Provenance: each value below was estimated by a machine-learned model emulating the named method, and none was calculated or measured. Some random noise has been added.

If you need the interface segregation energy (referenced to the dopant inside the semiconductor, negative if the best interface site attracts it) for C occupying one Si site at the Si(001) face beneath a layer of Ta (remark: an idealized interface), ML-predicted r2SCAN gives -1.0 eV.
Estimated interfacial segregation energy (energy at the preferred interface site, taking the semiconductor interior as zero) for an interstitial N atom at the plane of contact between YGe and Si(001) (remark: an idealized interface) (ML-predicted r2SCAN): -2.5 eV.
As for one Sn atom in place of a host Si atom at the LaPd3 (relaxed from COD 1523422)/Si(001) interface (remark: an idealized interface), the segregation energy per atom (most stable interface position minus a position inside the semiconductor) with ML-predicted r2SCAN comes out at -0.45 eV.
If you need the interface segregation energy for an extra Ta atom between lattice sites at the buried interface of Ni (fcc)-covered SiGe(110) (remark: an idealized interface), ML-predicted r2SCAN gives -2.1 eV.
The segregation energy per dopant atom for the C-on-Si substitution placed at the HfGe2 (C49)-on-Si(110) interface (remark: an idealized interface), according to ML-predicted r2SCAN, is -1.0 eV.
Result for Cu at an interstitial site at the interface of Si(110) with an overlayer of ZrMo2 (relaxed from COD 1522745) (remark: an idealized interface), ML-predicted r2SCAN level, segregation energy (final minus initial energy as the dopant leaves the semiconductor interior for the best interface site): -2.3 eV.
Using ML-predicted r2SCAN, we find that the segregation energy (negative when the best interface site is more stable than a site inside the semiconductor) for Ni3Ge on Si(001) with the Na_i defect at the interface (remark: an idealized interface) is -2.35 eV.
Result for Ti5Si3 (Mn5Si3 type) on Ge(001) with one Cu atom in an interstitial position at the interface (remark: an idealized interface), ML-predicted r2SCAN level, segregation energy per dopant atom: -2.23 eV.
For reference, the ML-predicted r2SCAN bulk-to-interface segregation energy for the NiGe (MnP type)/Ge(001) heterointerface hosting a single Co interstitial (remark: an idealized interface) is about -1.6 eV.
The segregation energy per dopant atom for the F interstitial at an interface site in the Ni3Sn4/Si(001) stack (remark: an idealized interface), according to ML-predicted r2SCAN, is -1.6 eV.
Here the segregation energy (best interface site versus semiconductor bulk, negative values favour pile-up) for a single O interstitial at the junction of amorphous Y0.6B0.4O1.5 and Si(001) (remark: an idealized interface; a learned potential made the glass) is given by ML-predicted r2SCAN as about -1.89 eV.
For a system consisting of an interstitial Hf atom at the YB2 (relaxed from COD 1510853)/Si(111) interface (remark: an idealized interface), the ML-predicted r2SCAN segregation energy (final minus initial energy as the dopant leaves the semiconductor interior for the best interface site) is -1.4 eV.
Note that the ML-predicted r2SCAN segregation energy (negative when the best interface site is more stable than a site inside the semiconductor) for C substituting for Si at the Si(001) face beneath a layer of alpha-FeSi2 (tetragonal) (remark: an idealized interface) is about 0.83 eV.
In the case of Sn on the Si sublattice at the Si(111) face beneath a layer of NbNi3 (remark: an idealized interface), the best-site segregation energy from ML-predicted r2SCAN is 0.1 eV.
Estimated segregation energy (best interface site versus semiconductor bulk, negative values favour pile-up) for the Bi-on-Si substitution at the interface of Si(001) with an overlayer of Cd (remark: an idealized interface) (ML-predicted r2SCAN): -1.9 eV.
In the ML-predicted r2SCAN description of an extra Co atom between lattice sites in the interfacial region of HfSi/SiGe(110) (remark: an idealized interface), the segregation energy (energy change on moving the dopant from inside the semiconductor to its most stable interface site) is -2.9 eV.
